A machine-learned model estimated all of the following values to approximate the stated functional; they are not calculations or measurements. Some random noise has been added.

ML-estimated HSE06 puts the total complex binding energy (summed formation energies of the neutral constituents minus that of the neutral cluster) for the dopant-decorated vacancy Mg2Zn2V in germanium at 4.3 eV.
Estimated full dissociation energy (cost of separating the cluster into a vacancy and individual dopants, all neutral) for a single Ge2V defect in silicon (ML-estimated HSE06): 1.1 eV.
Our ML-estimated HSE06 estimate of the binding energy for a complex of one Hf atom in place of a host Si atom and the Al_Si substitutional defect at nearest-neighbour separation in silicon (remark: all defects neutral) is 0.1 eV.
ML-estimated HSE06 puts the overall binding energy for a vacant site bordered by one Zn and one Sn in substitutional positions in Ge (Fd-3m) (remark: all defects neutral) at 1.53 eV.
ML-estimated HSE06 puts the defect binding energy (pair and separate parts all uncharged, positive means bound) for Na substituting for Si with the Pt_i defect as its nearest neighbour in silicon at about 3.46 eV.
System: a vacancy whose nearest neighbours include two Ge and two B in Si; functional: ML-estimated HSE06; vacancy-dopant cluster binding energy (amount by which the neutral cluster lies below all its isolated neutral parts): 2.5 eV.
The table lists the ML-estimated HSE06 overall binding energy for a vacancy whose nearest neighbours include one C and two Bi in Ge (remark: all defects neutral) as 3.4 eV.
